Estimates, from a fitted model

# ML-estimated Debye temperature θ_D [K]; ML-estimated highest optical phonon frequency [THz]; ML-estimated linear thermal expansion coefficient [10⁻⁶/K]
Au7ErIn3Mg6 is 214, 7.7, 16.8
AsB2Co5 is 431, 18, 12.1
LiC9.6Si2.4 is 722, 43, 7.6
CeCu2.2Si1.46Ge0.54 is 353, 12, 13.3
AgGa3Pr is 296, 7.0, 15.7
FeGaLa is 227, 7.1, 12.2
BaFe2As1.96P0.04 is 298, 8.4, 13.7
N0.02O0.98 is 203, 58, 35.7
SbAu2 is 166, 4.5, 17.9
Zn3Ni2Si3O12 is 598, 29, 8.0
AsBaRb (P6_3mc, #186) is 152, 4.4, 21.9
Sb0.8Co0.2S2 is 239, 12, 14.9
Hf0.99Zr0.01O2 is 484, 23, 6.0
BiPt2 (Fd-3m, #227) is 184, 5.2, 11.3
Ni6OTe6 is 237, 10, 15.4
Y0.25Nb0.75Co2 is 393, 9.8, 9.7